Estimates, from a fitted model

# ML-estimated phononic thermal conductivity [W/(m K)]; ML-estimated formation enthalpy [eV/atom]; ML-estimated melting temperature [kelvin]
ZrCoP: 16 -1.19 2100
Sr0.846Eu0.094Fe4Sb12.08: 1.6 -0.19 1100
Eu2ZnGe2: 2.0 -0.70 1300
ZrNSe: 9 -1.53 1700
Cs6Ta4Se25: 0.65 -0.81 930
Yb0.94Fe0.8Rh3.2Sb12.07: 1.5 -0.38 1200
F-43m PrSbCo: 3.1 -0.76 1500
NaGe2PS2O5: 2.1 -1.74 940
ErMg2ScBiSb2: 2.1 -0.80 1500
Eu2HoNa: 1.6 -0.03 880
Im-3 Ti0.89Co0.15Fe3.85Sb12.02: 1.5 -0.15 1100
AsTe3Sn: 0.59 -0.15 720
Cr0.97Nd0.03GeTe3: 2.0 -0.30 1000
P6/mmm TmPd3Au2: 2.9 -0.61 1700
Im-3 Sr0.294Ca0.686Fe4Sb12.08: 1.5 -0.19 1100
LiCaP: 4.0 -1.19 1600